Estimates for ideal, clean interfaces

ML-estimated r²SCAN+rVV10 gives Sb(0001) in contact with CaTiO3(001) (orthorhombic perovskite structure) (remark: this method failed a lab check: a work of adhesion's change between two substrates) an ideal work of separation of 0.34 J/m2. ML-estimated r²SCAN+rVV10 gives Fm-3m Cu(110) on Pm-3m HoTl(110) an ideal work of separation of 2.72 J/m2. ML-estimated r²SCAN+rVV10 predicts that Fe(110) in contact with LaInO3(010) (orthorhombic perovskite structure) (remark: this method failed a lab check: a work of adhesion's change between two substrates) has an ideal work of separation of 2.44 J/m2. ML-estimated r²SCAN+rVV10 predicts that a film of tetragonal FeNi(101) on hexagonal TaSi2(10-10) has an ideal work of separation of 3.96 J/m2.